formula; space group; case; method; remark; result
Li1 N2 O6 Rb1; P21; vacancy on the N sublattice, in the growth that favours it most; ML-r²SCAN with HSE06 band edges; further charges may be stable; formation energy with Fermi level at valence band top (charge 0) 2.87 eV
F18 In1 Sb3; P-3; -; ML-r²SCAN+rVV10; -; distance to the next conduction band 0.85 eV
Au1 O24 P6 Sn2 Ti3; P1; -; ML-r²SCAN+U; -; electron density of states mass 13.6 m_e
Pu2H2TeO; P-4m2; -; ML-r²SCAN; -; spin polarisation of current 100 %
Mn3 O16 Zn5; Cm; -; ML-r²SCAN+U; -; largest spin moment within a sphere 2.05 μB
Cu9 O18 Rb37 W1; P-3m1; -; ML-r²SCAN+rVV10; -; plasmonic quality −ε1/ε2 at 633 nm 0.00
As2 Hf3 Sb2 Zr1; P3m1; -; ML-r²SCAN; -; daylight through a 10 nm film 28.8 %
film of Pb(001) on B-terminated HfB2(0001); -; -; ML-r²SCAN+rVV10; this method failed a lab check; work of adhesion (at most twice the metal's surface energy) 0.93 J/m²